Machine-learning estimates for known or invented materials (not calculations).

## BiGaO3/K0.5Ag0.5TaO3 on SrTiO3(001)
an ML model of a dielectric-dependent hybrid + SOC results
remark: this method failed a lab check
hole barrier from the first layer into the second: 0.6 eV

## junction between LaScO3 and BiAl0.25Y0.75O3, coherently strained to (001)-oriented LaAl0.75Lu0.25O3
an ML model of a dielectric-dependent hybrid + SOC results
remark: this method failed a lab check
hole barrier from the first layer into the second: -1.0 eV

## junction between La0.5Bi0.5Al0.75Sc0.25O3 and La0.5Y0.5ScO3, coherently strained to (001)-oriented LSAT
an ML model of a dielectric-dependent hybrid + SOC results
remark: this method failed a lab check
hole barrier from the first layer into the second: 0.3 eV

## junction between β-Al1.25Ga0.75O3 and β-Al0.75Ga1.25O3, coherently strained to (−201)-oriented β-Sc2O3
an ML model of a dielectric-dependent hybrid + SOC results
remark: this method failed a lab check
hole barrier from the first layer into the second: -0.2 eV

## junction between La0.5Bi0.5ScO3 and KTaO3, coherently strained to (001)-oriented K0.5Ag0.5SbO3
an ML model of a dielectric-dependent hybrid + SOC results
remark: this method failed a lab check
hole barrier from the first layer into the second: 1.1 eV

## junction between Ba0.5Sr0.5ZrO3 and SrHf0.25Sn0.75O3, coherently strained to (001)-oriented K0.5Na0.5NbO3
an ML model of a dielectric-dependent hybrid + SOC results
remark: this method failed a lab check
hole barrier from the first layer into the second: 0.3 eV

## BaSn0.5Ge0.5O3/LaLuO3 on BaSnO3(001)
an ML model of a dielectric-dependent hybrid + SOC results
remark: this method failed a lab check
hole barrier from the first layer into the second: -0.4 eV

## junction between Sr0.5Pb0.5TiO3 and BaHf0.75Ti0.25O3, coherently strained to (001)-oriented BiInO3
an ML model of a dielectric-dependent hybrid + SOC results
remark: this method failed a lab check
hole barrier from the first layer into the second: 1.1 eV

## junction between SrSn0.25Ti0.75O3 and NaSbO3, coherently strained to (001)-oriented LaScO3
an ML model of a dielectric-dependent hybrid + SOC results
remark: this method failed a lab check
hole barrier from the first layer into the second: 0.5 eV

## junction between Sr0.5Pb0.5SnO3 and CaZrO3, coherently strained to (001)-oriented BaZr0.5Ti0.5O3
an ML model of a dielectric-dependent hybrid + SOC results
remark: this method failed a lab check
hole barrier from the first layer into the second: 0.8 eV

## junction between YAl0.25In0.75O3 and KTa0.25Sb0.75O3, coherently strained to (001)-oriented GdScO3
an ML model of a dielectric-dependent hybrid + SOC results
remark: this method failed a lab check
hole barrier from the first layer into the second: 0.6 eV

## PbTiO3/La0.5Bi0.5Al0.25Sc0.75O3 on GdScO3(001)
an ML model of a dielectric-dependent hybrid + SOC results
remark: this method failed a lab check
hole barrier from the first layer into the second: 0.3 eV